CaSi on 3C-SiC(001) | ML-r²SCAN | interface energy 1.77 J/m²